Estimates, from a fitted model

# ML-estimated C_11 [GPa]; ML-estimated volume per atom [Å³/atom]; ML-estimated bulk modulus K [GPa]
Y0.07Hf0.93O1.909 = 386, 11.52, 195
Pr3Al5O12 = 293, 11.54, 173
MoRhW = 460, 14.93, 301
Y0.85Gd0.15 = 70, 32.9, 39.6
CaIF = 66, 25.0, 24.4
MgTa2Pb3O9 = 165, 13.38, 111
strontium monofluoride (SrF) = 79, 22.2, 42.6
Zn0.982Mn0.018O2H2 = 62, 10.57, 38.6
K6Fe2P2O11 = 87, 15.27, 53
Ho2Ti1.82Sn0.18O7 = 339, 11.73, 199
Fe2.925Ba0.0794Sr0.0016Mg0.069Al1.9Si3O12 = 299, 9.67, 175
Tm3Mn3Ga1.99Al0.01Si = 154, 19.13, 86
Sc2Ge (I4/mcm) = 152, 20.4, 86
Al0.8Ir2.528Co3.792W0.88 (Pm-3m, No. 221) = 400, 12.62, 271
Fe0.81Co0.19 = 228, 11.78, 161
Ni0.7Mg0.3F2 = 152, 11.01, 104